Compound, Symmetry, Case, Functional, Remark, ε(0/1−) − Ev [eV]
SrCO₃, #62, Cl_O, ML-DD-RSH-CAM, further charges may be stable, 5.85
Ge₂SiS₄, #14, Cl_S, ML-HSE06 hybrid DFT, further charges may be stable, 2.22
Zn₂Si₂AsP₃, #5, O_P, ML-DD-RSH-CAM, further charges may be stable, 1.34
GaN, P63mc, Zn on Ga's site, ML-r2SCAN with HSE06 band edges, further charges may be stable, 0.47
Mg₂CdSb₂, #73, Sb_Cd, ML-DD-RSH-CAM, further charges may be stable, 0.79
MoO₃, #62, Nb_Mo, ML-r2SCAN+rVV10 with HSE06 band edges, further charges may be stable, 1.51
CuAu-ordered CuAlS₂, -, Al_S, ML-r2SCAN with HSE06 band edges, further charges may be stable, 1.81
LaAlO3, Cmcm, Sr on La's site, ML-HSE06 hybrid DFT, further charges may be stable, 0.75
BiScO₃, #160, Bi_O, ML-r2SCAN+rVV10 with HSE06 band edges, further charges may be stable, 2.69
MgSiAsP, Cc, Fe on Mg's site, ML-r2SCAN with HSE06 band edges, further charges may be stable, 1.71
BaMgB₂O₅, #14, N_O, ML-DD-RSH-CAM, further charges may be stable, 4.19
C₂₀H₂₄N₄O₆, #2, Va_O, ML-DD-RSH-CAM, further charges may be stable, 4.32